* Bi₂Te₂Se (0001) (R3̄m)/ZnGa₂Te₄ (100) (I4̄): ML-r2SCAN+rVV10 with HSE06 band edges barrier height for holes going from Bi₂Te₂Se to ZnGa₂Te₄ 0.49 eV
* BaTiO₃ (100) (P4mm) on top of BaHfN₂ (001) (P4/nmm), fit 2: ML-r2SCAN+rVV10 (remark: this method failed a lab check) work of separation W_sep 2.83 J/m^2
* triclinic ordered In₀.₅Ga₀.₅Ag₃S₃ (#1): ML-DFT (r2SCAN) (remark: without LO-TO splitting) maximum zone-center phonon frequency (no LO-TO splitting) 365 cm-1
* Ho2HfS5 (Pnma), Ho vacancy, in the growth that favours it most: ML-r2SCAN with HSE06 band edges (remark: further charges may be stable) formation energy for E_F in the middle of the band gap 1.70 eV